Surrogate-model predictions

{"compound": "film of Ti2GaC (0001) on hafnium (0001)", "method": "ML-predicted r2SCAN+rVV10", "interface separation energy [J/m^2]": 4.41}
{"compound": "film of antimony (01-15) on SrCaGe (001)", "method": "ML-predicted r2SCAN+rVV10", "remark": "this method failed a lab check: work of separation", "interface separation energy [J/m^2]": 1}
{"compound": "P63/mmc Re(0001) on Fm-3m Ni(100)", "method": "ML-predicted r2SCAN+rVV10", "interface separation energy [J/m^2]": 5.46}
{"compound": "Tl(0001) on CeO2(111) (fluorite structure)", "method": "ML-predicted r2SCAN+rVV10", "remark": "this method failed a lab check: a work of adhesion's change between two substrates", "work of interfacial separation per unit area [J/m^2]": 0.7}
{"compound": "film of diyttrium carbide (0001) on yttrium platinum antimonide (110)", "method": "ML-predicted r2SCAN+rVV10", "remark": "this method failed a lab check: work of separation", "interface separation energy [J/m^2]": 2.28}
{"compound": "film of triiron silicide (110) on strontium sulfide (100)", "method": "ML-predicted r2SCAN+rVV10", "remark": "this method failed a lab check: work of separation", "interface separation energy [J/m^2]": 0.94}
{"compound": "film of platinum silicide (101) on NdGa2 (0001)", "method": "ML-predicted r2SCAN+rVV10", "interface separation energy [J/m^2]": 3.02}
{"compound": "film of lanthanum oxytelluride (101) on zinc fluoride (110)", "method": "ML-predicted r2SCAN+rVV10", "interface separation energy [J/m^2]": 0.77}
{"compound": "film of nickel monosilicide (111) on cesium hexachlorostannate (110)", "method": "ML-predicted r2SCAN+rVV10", "remark": "this method failed a lab check: work of separation", "interface separation energy [J/m^2]": 0.92}
{"compound": "film of strontium sulfide (100) on rubidium telluride (111)", "method": "ML-predicted r2SCAN+rVV10", "interface separation energy [J/m^2]": 0.21}
{"compound": "film of Sr3Ti2O7 (001) on silicon (100)", "method": "ML-predicted r2SCAN+rVV10", "interface separation energy [J/m^2]": 2.15}
{"compound": "film of hafnium (10-10) on gold(I) iodide (001)", "method": "ML-predicted r2SCAN+rVV10", "remark": "this method failed a lab check: work of separation", "interface separation energy [J/m^2]": 1.58}